# Output of a DFT surrogate for real and hypothetical materials

ML-DD-RSH-CAM run on ordered Sc2Se0.5S2.5 in C2/m, no. 12, interstitial Co (Co_i) (remark: further charges may be stable) finished: donor level (+/0) above E_v = 1.50 eV
ML-r²SCAN run on As2 Ca1 Fe1 Li1 in P2_1/c, no. 14, (102)-oriented surface finished: ionization potential (IP) = 3.76 eV
ML-r²SCAN run on Al1 Cu1 Hg2 S4 in I-4, no. 82 finished: shear elastic modulus = 23.6 GPa
ML-r²SCAN run on Pb3 Pd4 Sn1 Sr1 Ti3 in F-43m, no. 216 finished: electronic dielectric constant = 26.2